Estimates for ideal, clean interfaces

Compound, Method, Remark, Result
P4132 Ta3Al2C(100) on P2/c ScTaO4(010), ML-predicted r²SCAN+rVV10, this method failed a lab check: work of separation, work per unit area to separate the interface into two free surfaces 1.9 J m-2
Fm-3m ThO2(111) on R-3m Bi2Te3(0001), ML-predicted r²SCAN+rVV10, -, work per unit area to separate the interface into two free surfaces 0.3 J m-2
interface between Pt(001) and W-terminated CuAl2-type W₂B(001), ML-predicted r²SCAN+rVV10, "this method has passed no lab check, and failed one on pairs that react", reversible work per unit area to separate the interface into two free surfaces 6.7 J m-2
Pnnm CrB4(001) on Cmce KO(111), ML-predicted r²SCAN+rVV10, this method failed a lab check: work of separation, work per unit area to separate the interface into two free surfaces 0.6 J m-2
interface between CuPd(110) and Mo-terminated CuAl2-type Mo₂B(001), ML-predicted r²SCAN+rVV10, "this method has passed no lab check, and failed one on pairs that react", reversible work per unit area to separate the interface into two free surfaces 4.4 J m-2
cubic Ca(111) grown on WC-type ZrTe(10-10), ML-predicted r²SCAN+rVV10, -, work per unit area to separate the interface into two free surfaces 1.3 J m-2
Pm-3m Sr3SnO(110) on C2/m NbAs2(001), ML-predicted r²SCAN+rVV10, -, work per unit area to separate the interface into two free surfaces 1.8 J m-2
Cmcm TiSi2(010) on Imm2 Cu2SnTe3(010), ML-predicted r²SCAN+rVV10, -, work per unit area to separate the interface into two free surfaces 1.4 J m-2
face-centered cubic Pb(100) grown on tetragonal TiAl(001), ML-predicted r²SCAN+rVV10, -, work per unit area to separate the interface into two free surfaces 2.4 J m-2
rhombohedral Sb₂TeSe₂(0001) grown on 4H SiC(0001)B, ML-predicted r²SCAN+rVV10, -, work per unit area to separate the interface into two free surfaces 0.7 J m-2
orthorhombic CaTiO₃(100) grown on orthorhombic Sc₂Se₃(001), ML-predicted r²SCAN+rVV10, -, work per unit area to separate the interface into two free surfaces 1.3 J m-2
tetragonal VNi₃(001) grown on face-centered cubic Au(111), ML-predicted r²SCAN+rVV10, -, work per unit area to separate the interface into two free surfaces 3.7 J m-2
interface between Nb(110) and TiSi₂(010) (C49 type), ML-predicted r²SCAN+rVV10, "this method has passed no lab check, and failed one on pairs that react", reversible work per unit area to separate the interface into two free surfaces 4 J m-2
interface between NiAl(110) and rock salt-type VC(110), ML-predicted r²SCAN+rVV10, "this method has passed no lab check, and failed one on pairs that react", reversible work per unit area to separate the interface into two free surfaces 3.8 J m-2
interface between Be(0001) and zircon-type HfSiO₄(101), ML-predicted r²SCAN+rVV10, this method failed a lab check: a work of adhesion's change between two substrates, reversible work per unit area to separate the interface into two free surfaces 1 J m-2
C2/c Cu6Sn5(100) on Pm-3m FeNi3(110), ML-predicted r²SCAN+rVV10, -, work per unit area to separate the interface into two free surfaces 3.2 J m-2